Estimates, from a fitted model

Columns: ML-estimated θ_D [K]; ML-estimated modulus of compression [gigapascals]; ML-estimated melting point [K]; ML-estimated volume per atom [Å^3]
Na4Se4Zr, 197 22.9 1095 27.2
Fe3P0.7Rh0.3, 366 162 1334 11.89
MoW2Zr [Im-3m], 320 227 2690 17.18
HoSTe3Ti, 196 37.3 1386 26.4
NdNi0.92Co0.08P, 330 113 1658 17.99
CZr2, 397 138 2531 16.96
Ca5Ga2Lu, 230 31.2 1035 32.4
Si4V2Zr, 614 160 1921 14.26
GaRb3Se3, 152 17.9 992 34.7
Au3BCe, 180 112 1425 18.03
C2CrSm2 [P4_2/mnm], 355 125 1945 16.17
Ir0.58Rh0.36Se1.8O0.2, 245 123 1405 18.21
CGeMo2 [P6_3/mmc], 422 235 1995 12.90
Bi4S3Sm3, 190 68 1513 26.7
Co4La3Si13, 496 120 1597 16.17
Ba4CdCo, 119 16.3 726 41.0
CoAs2.99Bi0.01, 411 127 1294 17.31
Hf2Sb9As4Sn12, 221 55 865 26.7
FeTe0.21S0.79, 260 51 1391 17.54
Dy2O6W, 404 158 2269 12.65
CuLaOSb [P4/nmm], 261 83 1658 19.67
Ce26In9Ru8, 168 52 1098 28.0
GeReTa, 303 248 2228 15.57
AuSi2, 321 113 1078 17.73
Fe0.88Co0.12Sb2S4, 241 36.8 912 21.7
AgGaS4Zn2, 302 73 1466 20.5
F3N, 139 3.77 76.7 15.70
BIr3 [Cmcm], 297 337 1872 12.26
AuGaO2, 356 197 1640 12.18
B2CCePt2, 351 202 2069 13.18
YFe4As12, 425 123 1367 16.68
IrSi0.4Sn0.6Te [P2_1/c], 304 129 1539 21.0